Crystal  Method  Remark  Predicted electronic band gap ignoring tail states [eV]
AsSe glass (atomic ratio As:Se = 10:90)  ML-r2SCAN+D3  a learned potential made the glass  1.63